ML-r2SCAN and r2SCAN+rVV10 predicts that CaBiSiS4 (space group P4/nnc) has a static k value of 15.0.
ML-PBEsol+U predicts that Ba$_{3}$Ca$_{3}$HfTiO$_{10}$ (space group P4/ncc) has a static k value of 23.9.
ML-r2SCAN+rVV10 predicts that HfTe$_{3}$S$_{6}$O$_{2}$ (space group P$\bar{3}$m1) has a static k value of 64.5.
ML-r2SCAN and r2SCAN+rVV10 predicts that InBiTeSe2 (space group R3m) has a static k value of 43.4.
ML-DFT-r2SCAN gives SnAs2O7 (space group P-1) a static k value of 6.8.
ML-DFT-r2SCAN predicts that CdNi(CN)4 (space group P42/mcm) has a static k value of 4.00.
ML-r2SCAN, with HSE06's ε∞ gives the lithium indium iron oxide LiIn$_{2}$FeO$_{6}$ (space group R$\bar{3}$) a static k value of 19.1.
ML-r2SCAN+U and HSE06 gives CrAs$_{3}$O$_{9}$ (space group P2$_{1}$/c) a static k value of 5.89.
ML-DFT-r2SCAN gives Cu$_{3}$Si$_{4}$AgAs$_{4}$Se$_{4}$ (space group P2$_{1}$/m) a static k value of 12.3.
ML-r2SCAN+U and HSE06 gives the lithium iron tantalum oxide Li$_{4}$FeTaO$_{6}$ (space group I4/mcm) a static k value of 30.2.
ML-r2SCAN+U and HSE06 predicts that Rb$_{2}$Ga(SeO$_{4}$)F$_{3}$ (space group P2$_{1}$/m) has a static k value of 6.7.
ML-r2SCAN and r2SCAN+rVV10 gives LiZnIn$_{3}$Se$_{2}$S$_{4}$ (space group Imm2) a static k value of 10.5.
ML-DFT-r2SCAN gives KTb$_{2}$Br$_{4}$ClF$_{8}$ (space group P1) a static k value of 9.2.
ML-DFT-r2SCAN predicts that the barium zirconium oxide Ba$_{2}$Zr$_{7}$O$_{16}$ (space group R$\bar{3}$) has a static k value of 21.6.
ML-r2SCAN+rVV10 predicts that the lithium lead tin sulfide Li$_{2}$PbSn$_{2}$S$_{4}$ (space group R$\bar{3}$m) has a static k value of 130.
ML-r2SCAN+U and HSE06 gives the barium strontium molybdenum oxide Ba$_{4}$SrMo$_{3}$O$_{12}$ (space group Immm) a static k value of 31.1.
ML-r2SCAN, with HSE06's ε∞ gives the lead tin oxide Pb$_{2}$Sn$_{5}$O$_{14}$ (space group P4$_{2}$/mnm) a static k value of 12.6.
ML-r2SCAN+U and HSE06 predicts that the iron rhodium fluoride FeRhF$_{6}$ (space group R$\bar{3}$) has a static k value of 6.31.
ML-DFT-r2SCAN predicts that the francium yttrium fluoride FrYF$_{6}$ (space group R$\bar{3}$) has a static k value of 7.5.
ML-HSEsol gives Na3ScCdB2F14 (space group P21/m) a static k value of 6.48.
ML-DFT-r2SCAN predicts that AgZn$_{2}$AsS$_{4}$ (space group I$\bar{4}$2m) has a static k value of 11.4.
ML-DFT-r2SCAN predicts that MnTe3O8 (space group Ia-3) has a static k value of 22.1.
ML-r2SCANh gives the calcium tin nitride Ca$_{7}$SnN$_{6}$ (space group Ibam) a static k value of 17.9.
ML-DFT-r2SCAN predicts that Zn$_{4}$Cr$_{6}$Co$_{3}$Se$_{5}$S$_{11}$ (space group P1) has a static k value of 11.7.
ML-r2SCAN+U and PBEsol+U predicts that Sc$_{5}$Cu$_{3}$Sb$_{2}$F$_{30}$ (space group R$\bar{3}$) has a static k value of 7.6.
ML-r2SCAN and r2SCAN+rVV10 gives CdGaAsSe (space group R3m) a static k value of 12.4.
ML-r2SCAN and r2SCAN+rVV10 predicts that SiSeO (space group P2$_{1}$/c) has a static k value of 5.34.
ML-DFT-r2SCAN gives the sodium lanthanum oxide Na$_{4}$La$_{2}$O$_{5}$ (space group C2/c) a static k value of 13.9.
ML-DFT-r2SCAN gives CsNa$_{2}$PO$_{4}$ (space group P$\bar{4}$2$_{1}$c) a static k value of 6.8.
ML-DFT-r2SCAN gives Bi$_{6}$Mo$_{2}$TeO$_{18}$ (space group Pc) a static k value of 44.3.
ML-r2SCAN+U and HSE06 gives MnSnSi$_{2}$O$_{6}$ (space group C2/c) a static k value of 10.8.
ML-r2SCAN+U, with HSE06's ε∞ gives the nickel tin oxide NiSn$_{2}$O$_{5}$ (space group Pmn2$_{1}$) a static k value of 11.0.